Learned estimates of DFT results for real and hypothetical materials.

[ML-r2SCAN] Mg2Pd2Au (P4/mbm): plasma frequency ω_p = 5.9 eV
[ML-r2SCAN] LaNd3Pd6Pt2 (P-3m1): plasma frequency ω_p = 2.8 eV
[ML-r2SCAN] Ca2SrPd4Sn3 (P-4m2): plasma frequency ω_p = 3.9 eV
[ML-r2SCAN] CuAu5 (Cmmm): plasma frequency ω_p = 8.1 eV
[ML-r2SCAN] Sc5Zn5Re2Pt3 (Pmm2): plasma frequency ω_p = 3.1 eV
[ML-r²SCAN+U] Ba2BiSn4O8 (Cmmm): plasma frequency ω_p = 2.5 eV
[ML-r2SCAN] CaAl12Cu3Ni3 (Pc): plasma frequency ω_p = 4.1 eV
[ML-r2SCAN] Ga3CuAg8Pd4 (R3m): plasma frequency ω_p = 6.6 eV